# Estimates from a network trained on simulations for real and hypothetical materials

At the ML-r²SCAN level, an AuCu3/BP(001) Schottky junction shows an interface energy of 1.18 J/m².

According to ML-r2SCAN+rVV10, F-43m BeTe(110) on I4/mmm BaO2(001) (remark: this method failed a lab check) has a work of separation of 0.28 J/m².

According to ML-r2SCAN with HSE06 band edges, a vacancy on the Bi sublattice in SrBi6Sb2As2O20 (space group P-4) (in the growth limit that most favours this defect) (remark: further charges may be stable) has a formation energy with Fermi level in mid gap of 2.55 eV.

At the ML-r2SCAN+rVV10 with HSE06 band edges level, a H interstitial defect in As2S3 (arsenic(III) sulfide) (space group P-1) (remark: further charges may be stable) shows a transition level above valence band (+1/0) of 1.34 eV.

According to ML-r²SCAN, amorphous Zr0.45Ir0.2In0.05P0.3 (remark: a learned potential made the glass; the modulus is about 15% above a fully relaxed glass's) has a Young's modulus of 130 GPa.

According to ML-r²SCAN, Sr4N2AtBr(21-34) (space group R-3m) (from the bulk band edges) has an ionization potential of 3.51 eV.

According to ML-r2SCAN+rVV10 with HSE06 band edges, La(001) deposited on KBr(110) (rock salt type) has an electron barrier of 0.89 eV.

At the ML-r²SCAN level, Rb2Ag2PdCl6 (space group C2/m) shows an electronic permittivity by r2SCAN of 3.33.

According to ML-HSE06, GdBi2O4At (space group P4/mmm) has a predicted band gap of 1.48 eV.

At the ML-r²SCAN level, ordered Cd0.2Zn0.8Se (space group P3m1) shows a mean electron effective mass of 0.130 electron masses.

According to ML-r²SCAN, Sc6NiAl2 (space group Pm) has a predicted band gap of 0.00 eV.

According to ML-r²SCAN, La3Cr2P2O4 (space group I4/mmm) has a formation energy of -2.55 eV per atom.

At the ML-r²SCAN level, Li5V3O10 (space group C2/m) shows a hole mass of 4.8 m_e.

According to ML-r2SCAN+rVV10, the (210) surface of RhSe2 (space group Pa-3) has a surface energy of 0.88 J/m².

According to ML-r²SCAN, AgV4Se8 (space group C2/m) has a plasma frequency of 1.21 eV.

According to ML-r²SCAN, Lu3Cr2O8(HfO3) (space group C2/m) (remark: without LO-TO splitting) has a highest zone-center phonon frequency of 868 cm⁻¹.